Estimated by a model fitted to DFT

Crystal, Method, Remark, Work of separation [J/m^2]
TeO3(0001)/BeSiN2(100), ML-r2SCAN+rVV10, -, 3.18
CuAl(10-1)/Au(110), ML-r2SCAN+rVV10, -, 3.08
V(110)/LaYO3(100), ML-r2SCAN+rVV10, this method failed a lab check: work of separation, 2.34
NbP(101)/α-W(100), ML-r2SCAN+rVV10, -, 4.98
CuAl2(211)/GdSb(100), ML-r2SCAN+rVV10, -, 1.58
Nb3B4(001)/Sb(01-15), ML-r2SCAN+rVV10, -, 2.71
Fm-3m ScB12(110) on Cmcm HfSi2(001), ML-r2SCAN+rVV10, -, 3.04
Fm-3m TiC(100) on P63/mmc Zn(0001), ML-r2SCAN+rVV10, -, 1.73
C2/m CuAl(10-1) on P63/mmc C(0001), ML-r2SCAN+rVV10, -, 0.38
YRh2(110)/B6As(10-11), ML-r2SCAN+rVV10, this method failed a lab check: work of separation, 3.97
hexagonal La(0001)/PdHg(110), ML-r2SCAN+rVV10, -, 2.41
R-3m B13C2(0001) on I4/mmm Ba2ZrO4(001), ML-r2SCAN+rVV10, this method failed a lab check: work of separation, 1.09